Learned estimates of DFT results for real and hypothetical materials.

Within ML-r2SCAN with HSE06 band edges, ErS on O-terminated diamond(110) (remark: this method failed a lab check; 4f levels left out) is found to have an n-type SBH of 3.76 eV.
Within ML-r2SCAN with HSE06 band edges, a Ti2AlN contact to GaN(10-10) (remark: this method failed a lab check) is found to have an n-type SBH of 0.62 eV.
Ni3Sn4 on Si(111), with segregated P was studied in ML-r2SCAN with HSE06 band edges (remark: this method failed a lab check), where its n-type SBH equals 0.45 eV.
a BaSi contact to InGaAs2(001) was studied in ML-r2SCAN with HSE06 band edges (remark: this method failed a lab check), where its n-type SBH equals -0.30 eV.
Within ML-r2SCAN with HSE06 band edges, a Ni2In3 contact to 4H-SiC(000-1) (remark: this method failed a lab check) is found to have an n-type SBH of 1.54 eV.
Within ML-r2SCAN with HSE06 band edges, a PdCoO2 contact to Si(100) (remark: this method failed a lab check) is found to have an n-type SBH of 0.34 eV.
Within ML-r2SCAN with HSE06 band edges, a CrSi contact to ZnO(0001) (remark: this method failed a lab check) is found to have an n-type SBH of -0.42 eV.
an Au3Cu contact to diamond(111) was studied in ML-r2SCAN with HSE06 band edges (remark: this method failed a lab check), where its n-type SBH equals 4.06 eV.
a W contact to β-Ga2O3(-201) was studied in ML-r2SCAN with HSE06 band edges (remark: this method failed a lab check), where its n-type SBH equals -0.01 eV.
ZrSi on GaN(10-10) was studied in ML-r2SCAN with HSE06 band edges (remark: this method failed a lab check), where its n-type SBH equals 0.80 eV.
a NbC contact to Cd2SeTe(110) was studied in ML-r2SCAN with HSE06 band edges (remark: this method failed a lab check), where its n-type SBH equals -0.20 eV.
a Hf3Rh5 contact to Ge(100) was studied in ML-r2SCAN with HSE06 band edges (remark: this method failed a lab check), where its n-type SBH equals 0.55 eV.
Within ML-r2SCAN with HSE06 band edges, Mo3Si on β-Ga2O3(001) (remark: this method failed a lab check) is found to have an n-type SBH of 0.39 eV.
a NiBi2 contact to GaN(10-10) was studied in ML-r2SCAN with HSE06 band edges (remark: this method failed a lab check), where its n-type SBH equals 1.17 eV.
a Rh2Sn contact to Ge(111) was studied in ML-r2SCAN with HSE06 band edges (remark: this method failed a lab check), where its n-type SBH equals 0.68 eV.
an YCu5 contact to 4H-SiC(000-1) was studied in ML-r2SCAN with HSE06 band edges (remark: this method failed a lab check), where its n-type SBH equals 1.94 eV.